A fitted model's guesses for known or invented materials:

When Au2Nb (space group #82) is calculated with ML-GGA-PBEsol, the electrical resistivity at 300 K is 34.7 uOhm cm.